Estimated by a model fitted to DFT

compound	functional	remark	result
R3̄m KErTe₂(101̄4) on top of R3̄m KLaTe₂(011̄2)	ML-estimated r²SCAN+rVV10	-	separation work 0.48 J/m^2
R-3m PtCoO2(0001) on P3121 IrGe4(0001)	ML-estimated r²SCAN+rVV10	-	separation work 4.61 J/m^2
I4/mcm dihafnium silicide (001) on top of Im3̄m sodium(100)	ML-estimated r²SCAN+rVV10	-	separation work 1.19 J/m^2
P63/m Nb3Se4(10-10) on Im-3m Nb(100)	ML-estimated r²SCAN+rVV10	-	separation work 2.26 J/m^2
I4/mmm MoSi2(001) on F-43m CdTe(111)B	ML-estimated r²SCAN+rVV10	this method failed a lab check: work of separation	separation work 0.77 J/m^2
P3̄m1 tantalum hemicarbide (101̄0) on top of Fm3̄m strontium polonide (100)	ML-estimated r²SCAN+rVV10	this method failed a lab check: work of separation	separation work 1.77 J/m^2
I4₁/amd titanium dioxide (112) on top of Fm3̄m potassium fluoride (100)	ML-estimated r²SCAN+rVV10	-	separation work 0.38 J/m^2
Pm-3m NbO(100) on I4/mcm CsN3(112)	ML-estimated r²SCAN+rVV10	this method failed a lab check: work of separation	separation work 1.18 J/m^2
Fm-3m LaBi(100) on P6/mmm BaAg5(10-10)	ML-estimated r²SCAN+rVV10	-	separation work 1.09 J/m^2
I4/mmm diplatinum silicide (112) on top of Fd3̄m magnesium aluminate (110)	ML-estimated r²SCAN+rVV10	this method failed a lab check: work of separation	separation work 1.23 J/m^2
R3̄m LiPb(112̄0) on top of R3̄m bismuth telluride (0001)	ML-estimated r²SCAN+rVV10	this method failed a lab check: work of separation	separation work 0.48 J/m^2
I4/mmm VNi₃(101) on top of I4/mcm pentavanadium trisilicide (110)	ML-estimated r²SCAN+rVV10	-	separation work 5.05 J/m^2
P6₃/mmc beryllium(101̄0) on top of I4/mcm dicobalt boride (110)	ML-estimated r²SCAN+rVV10	-	separation work 5.33 J/m^2
I4₁/a CaZnF₄(001) on top of P2₁/c tantalum oxynitride (100)	ML-estimated r²SCAN+rVV10	-	separation work 2.26 J/m^2
P4/mmm iron palladium (101) on top of I4/mcm pentatungsten trisilicide (110)	ML-estimated r²SCAN+rVV10	-	separation work 3.9 J/m^2
Fm3̄m dirhodium phosphide (110) on top of P6̄m2 zirconium monotelluride (112̄0)	ML-estimated r²SCAN+rVV10	-	separation work 2.29 J/m^2
P63/mmc CuS(0001) on P-3m1 Co2AlSi2(01-11)	ML-estimated r²SCAN+rVV10	-	separation work 1.57 J/m^2
Pnma palladium monosilicide (101) on top of Cmcm zirconium disilicide (010)	ML-estimated r²SCAN+rVV10	-	separation work 2.88 J/m^2
Pm3̄m YbIn(100) on top of Pm3̄m cesium chloride (100)	ML-estimated r²SCAN+rVV10	this method failed a lab check: work of separation	separation work 0.59 J/m^2
Fm3̄m palladium(110) on top of P6₃/mmc molybdenum ditelluride (0001)	ML-estimated r²SCAN+rVV10	this method failed a lab check: work of separation	separation work 1.62 J/m^2
Pm3̄m ruthenium aluminide (110) on top of P6₃mc molybdenum mononitride (101̄0)	ML-estimated r²SCAN+rVV10	-	separation work 3.98 J/m^2
Cmcm zirconium disilicide (001) on top of P6̄m2 molybdenum monocarbide (101̄0)	ML-estimated r²SCAN+rVV10	-	separation work 3.67 J/m^2
Pnma PtSi(101) on I4/mmm Mn2Au(001)	ML-estimated r²SCAN+rVV10	-	separation work 3.24 J/m^2
Im3̄m chromium(110) on top of Pnma Ir₂Si(100)	ML-estimated r²SCAN+rVV10	-	separation work 4.71 J/m^2
Cmcm titanium disilicide (001) on top of P4₂/mnm manganese(II) fluoride (110)	ML-estimated r²SCAN+rVV10	this method failed a lab check: work of separation	separation work 0.89 J/m^2
Fm3̄m rhodium(110) on top of C2/c lanthanum niobate (010)	ML-estimated r²SCAN+rVV10	this method failed a lab check: work of separation	separation work 1.18 J/m^2
P6̄m2 tungsten mononitride (0001) on top of I4/mmm protactinium(110)	ML-estimated r²SCAN+rVV10	-	separation work 5.85 J/m^2
P4/nmm Ta₂Se(001) on top of Cmcm zirconium digermanide (010)	ML-estimated r²SCAN+rVV10	-	separation work 1.08 J/m^2
Fd3̄m TiW(110) [bcc (110)] on top of Pm3̄m Sr₃BiN(110)	ML-estimated r²SCAN+rVV10	this method failed a lab check: work of separation	separation work 1.03 J/m^2
P6₃/mmc Ti₂AlC(0001) on top of Pm3̄m TiRu(100)	ML-estimated r²SCAN+rVV10	-	separation work 5.08 J/m^2
niobium(110) coating on tantalum disilicide (0001)	ML-estimated r²SCAN+rVV10	this method has passed no lab check, and failed one on pairs that react	ideal work of separation (W_sep) 4.83 J/m^2
P3̄m1 tin disulfide (0001) on top of Fm3̄m ceria(111)	ML-estimated r²SCAN+rVV10	-	separation work 0.55 J/m^2